Within ML-r2SCAN+rVV10 with HSE06 band edges, interstitial F in CaGe2F6 (space group P-1) (in the growth that favours it most) (remark: further charges may be stable) is found to have a formation energy ΔE_f with the Fermi level at the center of the bandgap of 0.52 eV.
Pt5 Sb1 Ti1 (space group P4/mmm) was studied in ML-r2SCAN, where its formation energy from the elements equals -0.63 eV atom⁻¹.